Learned estimates of DFT results for materials that may not exist (not first-principles results)

[ML-r2SCAN meta-GGA] Ba3Pd (F-43m, cubic): room-temperature resistivity = 84 micro-ohm cm
[ML-r2SCAN meta-GGA] Pd2Ge3 (P-3m1): room-temperature resistivity = 26.6 micro-ohm cm
[ML-DFT (PBEsol)] GeHfN2 (R-3m, rhombohedral): room-temperature resistivity = 41.2 micro-ohm cm
[ML-DFT (PBEsol)] MnN3Sr3 (P63/m, hexagonal): room-temperature resistivity = 147 micro-ohm cm
[ML-DFT (PBEsol)] Ni4PtV (P21/m, monoclinic): room-temperature resistivity = 26.7 micro-ohm cm
[ML-r2SCAN meta-GGA] B2Fe2OsY (R-3m, rhombohedral): room-temperature resistivity = 64 micro-ohm cm
[ML-PBEsol + SOC] CuTe3 (Pm-3m, cubic): room-temperature resistivity = 23.0 micro-ohm cm
[ML-DFT (PBEsol)] LaAgIn (P-62m): room-temperature resistivity = 64 micro-ohm cm
[ML-DFT (PBEsol)] NNb13Zr (P4/nmm, tetragonal): room-temperature resistivity = 33.6 micro-ohm cm
[ML-r2SCAN meta-GGA] BiSb3Y4 (P63/mmc, hexagonal): room-temperature resistivity = 33.3 micro-ohm cm
[ML-r2SCAN meta-GGA] CHf8N7 (Fm-3m, cubic): room-temperature resistivity = 18.3 micro-ohm cm
[ML-PBEsol + SOC] Fe2Ir5Ni (I4/mmm, tetragonal): room-temperature resistivity = 29.1 micro-ohm cm
[ML-PBEsol + SOC] As2Tc (Im-3m, cubic): room-temperature resistivity = 75 micro-ohm cm
[ML-r2SCAN meta-GGA] Li4Nb9C7S (P2/m): room-temperature resistivity = 45.2 micro-ohm cm
[ML-r2SCAN meta-GGA] CInYZr (F-43m, cubic): room-temperature resistivity = 32.2 micro-ohm cm
[ML-DFT (PBEsol)] In3N4Sc10Sn (P-1, triclinic): room-temperature resistivity = 40.2 micro-ohm cm
[ML-DFT (PBEsol)] Ca3Ge3Zn (Imm2, orthorhombic): room-temperature resistivity = 67 micro-ohm cm
[ML-DFT (PBEsol)] CoMg3Y (Cmc21, orthorhombic): room-temperature resistivity = 48 micro-ohm cm
[ML-r2SCAN meta-GGA] Ag3Ga7 (Im-3m, cubic): room-temperature resistivity = 15.5 micro-ohm cm
[ML-r2SCAN meta-GGA] GaLu3S2 (Immm, orthorhombic): room-temperature resistivity = 25.8 micro-ohm cm
[ML-r2SCAN meta-GGA] C3NY4 (R-3m, rhombohedral): room-temperature resistivity = 48 micro-ohm cm
[ML-r2SCAN meta-GGA] AlB6CoV (Pbam, orthorhombic): room-temperature resistivity = 30.6 micro-ohm cm
[ML-PBEsol + SOC] Ag2AsMgPdPt (F-43m, cubic): room-temperature resistivity = 23.5 micro-ohm cm
[ML-r2SCAN meta-GGA] LaNb2N4 (P6/mmm): room-temperature resistivity = 131 micro-ohm cm